Estimated by a model fitted to DFT

* Fm-3m Ag(100) on P4/nmm BiOI(001): ML-estimated r2SCAN+rVV10 (remark: this method failed a lab check: work of separation) work of separation 0.5 J/m^2
* P63/mmc Ti2AlC(0001) on P63/mmc Re(0001): ML-estimated r2SCAN+rVV10 work of separation 5.3 J/m^2
* Pt₃Sn(111) in contact with rock salt-type NbC(001): ML-estimated r2SCAN+rVV10 (remark: this method has passed no lab check, and failed one on pairs that react) work of separation 2.2 J/m^2
* ZrIr₃(100) grown on TiC(100): ML-estimated r2SCAN+rVV10 work of separation 3.8 J/m^2
* Ta₂Ni(110) grown on BiI₃(0001): ML-estimated r2SCAN+rVV10 (remark: this method failed a lab check: work of separation) work of separation 1.5 J/m^2
* CrSi₂(101̄0) grown on CaS(100): ML-estimated r2SCAN+rVV10 work of separation 1 J/m^2
* MgTe(101̄0) grown on PbSe(100): ML-estimated r2SCAN+rVV10 work of separation 0.4 J/m^2
* Bi₂MgO₆(110) grown on Ca₂SnO₄(101): ML-estimated r2SCAN+rVV10 work of separation 1.7 J/m^2
* Ti₆O(101̄0) grown on BaHCl(001): ML-estimated r2SCAN+rVV10 (remark: this method failed a lab check: work of separation) work of separation 0.8 J/m^2
* Im-3m W(110) on P-6m2 MoP(10-10): ML-estimated r2SCAN+rVV10 work of separation 4.7 J/m^2
* InP(110) grown on MgWO₄(110): ML-estimated r2SCAN+rVV10 work of separation 0.5 J/m^2
* Fd-3m LaRu2(111) on P63/mmc Sm(0001): ML-estimated r2SCAN+rVV10 work of separation 2.5 J/m^2